Rough figures, taken from calculations and perturbed at random.

The approximate DFT-HSE06 value of the transition level below conduction band (0/-2) for an O interstitial in 4H-SiC is 0.60 eV.
Approximate DFT-HSE06 transition level below conduction band (+1/-1) for Ge incorporated on the La sublattice in A-type La₂O₃: 1.79 eV.
For a vacancy–C defect pair (V_{Al}–C_{Al}) in α-Al₂O₃ (remark: C_Al–v_Al(-3) may not be converged; C_Al–v_Al(-4) may not be converged), the transition level below conduction band (-3/-4) at the approximate DFT-HSE06 level of theory is about 1.48 eV.
Estimated transition level below conduction band (-1/-2) for an Y–La defect pair (Y_{Ca}–La_{Ca}) in CaF₂ (Fm3̄m, cubic) (remark: the host may rearrange around La_Ca–Y_Ca(-1); the host may rearrange around La_Ca–Y_Ca(-2); at or just beyond a band edge in HSE06) (approximate DFT-HSE06): about -0.5 eV.
When a N–Hf defect pair (N_{O}–Hf_{Si}) in alpha-quartz SiO₂ (remark: Hf_Si–N_O(+3) may not be converged) is treated with approximate DFT-HSE06, the transition level below conduction band (+3/+2) is 7.65 eV.
